Machine-learning estimates, not calculations

Crystal & Case & Theory & Binding energy (E$_{F}$ at the CBM, > 0 is attractive) [eV] \\
\hline
m-hafnium oxide & (In$_{\mathrm{Hf}}$–La$_{\mathrm{Hf}}$) defect complex & ML-estimated HSE06 & -0.06 \\